# Approximate values from a learned model for possibly hypothetical materials (not calculations)

Formula  Space group  System  Method  Remark  Result
HfO2-Ga2O3-SiO2 glass (molar ratio 72.5:17:10.5)  -  -  ML-r²SCAN  a learned potential made the glass  static dielectric constant 15.1
Pt(111) on LiNbO3(11−20) (lithium niobate structure)  -  -  ML-r2SCAN+rVV10 with HSE06 band edges  -  electron barrier 1.52 eV
monoclinic Ge5 Ir2  C2/c  (110) facet  ML-r²SCAN  -  work function 4.61 eV
hexagonal Ga1 Ge2  P-62m  -  ML-HSE  -  estimated band gap 0.00 eV
monoclinic Ga2 O8 Sb1 Ta1  C2/m  -  ML-r²SCAN  -  hole mass 2.10 m_e
Au(110) contact to InGaSb2(112) [zincblende (110)]  -  -  ML-r2SCAN+rVV10 with HSE06 band edges  this method failed a lab check  electron barrier 0.06 eV
tetragonal O2 Ti1  I41/amd  copper interstitial  ML-HSE  further charges may be stable  transition level above valence band (+1/0) 3.62 eV
largely disordered Ca3Ni on amorphous HfO2 with 4.5 O/nm² between them  -  -  ML-r²SCAN  a learned potential made the glass; this method failed a lab check  effective work function 3.37 eV
trigonal Fe2 In2 N6 Sr1 Ti7  P3m1  -  ML-r²SCAN  -  formation energy -1.29 eV/atom
amorphous Ca46Si29Al18La7 oxide  -  -  ML-r²SCAN  a learned potential made the glass  estimated gap with tail states 4.22 eV
InGaAs (62.5% In)/GaSb heterojunction, pseudomorphic on AlAs(001)  -  -  ML-HSE06 with spin–orbit coupling  this method failed a lab check  electron barrier from the first layer into the second 0.67 eV
In(101) on LiCl(001) (rock salt structure)  -  -  ML-r2SCAN+rVV10 with HSE06 band edges  -  electron barrier 3.65 eV